A fitted model's guesses:

We ran ML-DFT (r2SCAN) on amorphous Si<sub>0.85</sub>La<sub>0.11</sub>Al<sub>0.04</sub>O<sub>x</sub>N<sub>y</sub> (N/(N+O) = 0.19) (remark: a learned potential made the glass) and found that its estimated energy gap including band tails is 3.56 eV. We ran ML-r2SCAN+rVV10 on amorphous Hf<sub>0.47</sub>Zr<sub>0.26</sub>Si<sub>0.16</sub>Al<sub>0.11</sub>O<sub>1.945</sub> (remark: a learned potential made the glass) and found that its formation energy relative to the pure elements is -3.53 eV/atom.